Machine-learning estimates, not calculations

Task: estimate the estimated HSE06 result for a B_In-W_In pair in InP (remark: shallow levels aren't counted).
Answer: charge-state transition level (3+/2+) referenced to the VBM 0.39 eV

Q: What does surrogate HSE06 give for an I_C-O_i pair in 4H-SiC (P6_3mc)?
A: The pair binding energy (I_C^{+} + O_i^{0} → (I_C–O_i)^{+}, isolated defects minus complex) is 2.38 eV.

Q: What does ML-HSE06 give for a Mg_Hf-O_i pair in HfZrO4 (Pc) (ordered alloy structure)?
A: The pair binding energy (Mg_Hf^{0} + O_i^{0} → (Mg_Hf–O_i)^{0}, isolated defects minus complex) is 1.7 eV.

Q: What does surrogate HSE06 give for a P_S-Sc_Mo pair in 2H-MoS2 (P6_3/mmc) (remark: shallow levels aren't counted)?
A: The charge-state transition level (2-/3-) under the CBM is 0.33 eV.

Q: What does ML-predicted HSE06 give for a vacancy of Ce next to interstitial Na in ceria (CeO2) (Fm-3m)?
A: The pair binding energy (EF at midgap, isolated defects minus complex) is 2.06 eV.

Q: What does ML-estimated HSE06 give for a Mn_Si-Sr_Zr pair in zircon-type ZrSiO4?
A: The pair binding energy (Mn_Si^{-} + Sr_Zr^{2-} → (Mn_Si–Sr_Zr)^{3-}, isolated defects minus complex) is -0.47 eV.

Task: estimate the estimated HSE06 result for a B_Zr-Ga_Zr pair in monoclinic ZrO2 (P2_1/c) (remark: shallow levels aren't counted).
Answer: charge-state transition level (+/0) under the CBM 4.51 eV

Q: What does surrogate HSE06 give for a Cd_Hf-Zr_Hf pair in monoclinic HfO2 (P2_1/c)?
A: The pair binding energy (Cd_Hf^{+} + Zr_Hf^{0} → (Cd_Hf–Zr_Hf)^{+}, isolated defects minus complex) is 0.05 eV.

Q: What does surrogate HSE06 give for a Nb_Ga-Si_Ga pair in beta-Ga2O3?
A: The pair binding energy (EF at the CBM, isolated defects minus complex) is 0.01 eV.

Task: estimate the ML-HSE06 result for a F_O-N_i pair in quartz (SiO2) (P3_221).
Answer: pair binding energy (F_O^{+} + N_i^{+} → (F_O–N_i)^{2+}, isolated defects minus complex) -0.92 eV

Task: estimate the estimated HSE06 result for diffusion of interstitial phosphorus in wurtzite BeO (+1 charge state).
Answer: migration barrier 1.52 eV

Task: estimate the ML-predicted HSE06 result for a Fe_Ga-O_As pair in GaAs.
Answer: pair binding energy (Fe_Ga^{-} + O_As^{-} → (Fe_Ga–O_As)^{2-}, isolated defects minus complex) 0.28 eV

Task: estimate the surrogate HSE06 result for a Mo_In-C_i pair in bixbyite In2O3.
Answer: pair binding energy (Fermi level at the host's own trapped hole's level, isolated defects minus complex) -4.36 eV

Task: estimate the surrogate HSE06 result for interstitial C next to interstitial Cl in diamond cubic Si (Fd-3m) (remark: shallow levels aren't counted).
Answer: charge-state transition level (0/-) referenced to the VBM 0.99 eV

Task: estimate the estimated HSE06 result for an Al_B-Cu_i pair in hexagonal BN.
Answer: pair binding energy (Al_B^{0} + Cu_i^{0} → (Al_B–Cu_i)^{0}, isolated defects minus complex) 1.67 eV

Q: What does ML-HSE06 give for an Ag_Ga-Be_Ga pair in GaN?
A: The pair binding energy (neutral defects, isolated defects minus complex) is 0.71 eV.

Q: What does estimated HSE06 give for a Hf_Ga-Sr_Ga pair in CuAu-I ordered InGaAs2 (P-4m2) (ordered alloy structure)?
A: The pair binding energy (neutral defects, isolated defects minus complex) is 0.89 eV.

Q: What does ML-estimated HSE06 give for an I_O-Lu_Ti pair in anatase TiO2 (I4_1/amd)?
A: The pair binding energy (I_O^{3+} + Lu_Ti^{+} → (I_O–Lu_Ti)^{4+}, isolated defects minus complex) is 0.65 eV.

Q: What does ML-estimated HSE06 give for Al on Si's site next to Zr on Si's site in β-Si3N4 (P63/m) (remark: shallow levels aren't counted)?
A: The charge-state transition level (0/-) referenced to the VBM is 0.69 eV.

Q: What does surrogate HSE06 give for Co migration by the interstitial mechanism in Sc2O3 (Ia-3) (bixbyite, charge +3)?
A: The migration barrier is 2.11 eV.

Task: estimate the surrogate HSE06 result for a Zn_Ge-Cr_i pair in Ge.
Answer: pair binding energy (EF at the VBM, isolated defects minus complex) 1.47 eV

Task: estimate the ML-predicted HSE06 result for a V_O-Fe_i pair in ZnO (remark: shallow levels aren't counted).
Answer: charge-state transition level (3+/2+) referenced to the VBM 0.69 eV

Task: estimate the ML-HSE06 result for diffusion of interstitial zinc in diamond-cubic C (+2 charge state).
Answer: migration barrier 1.36 eV

Task: estimate the ML-HSE06 result for diffusion of interstitial hydrogen in ZnTe (-1 charge state).
Answer: migration barrier 0.87 eV